Crystal	Symmetry	Case	Method	Remark	(0/+) donor level above the valence band [eV]
CaZnSi₂As₄	I4̄	substitutional P on the Si site (P_Si)	ML-r2SCAN with HSE06 band edges	further charges may be stable	1.10
Au₂(Se₂O₅)(SeO₃)₂	C2/c	substitutional Tm on the Au site (Tm_Au)	ML-r2SCAN with HSE06 band edges	further charges may be stable; 4f levels left out	0.62
CaAl₆Zn₂Se₄S₈	P6₃/m	interstitial H (Hᵢ)	ML-DD-RSH-CAM	further charges may be stable	2.49
NbS3	P21/c	O on S's site	ML-r2SCAN+rVV10 with HSE06 band edges	further charges may be stable	0.44
CsAgS	P4/nmm	substitutional La on the Ag site (La_Ag)	ML-r2SCAN+rVV10 with HSE06 band edges	further charges may be stable	1.78
CaF₂	Fm3̄m	Ca interstitial (Caᵢ)	ML-hybrid DFT (HSE06)	further charges may be stable	8.50
Na₂Mo₂O₇	P1̄	O vacancy defect (v_O)	ML-DD-RSH-CAM	further charges may be stable	5.42
CaGeO₃	Pnma	substitutional N on the O site (N_O)	ML-hybrid DFT (HSE06)	further charges may be stable	1.33